Estimates, from a fitted model

It is known that ICl0.7F0.3 has an ML-estimated electron affinity of 5.10 electron volts.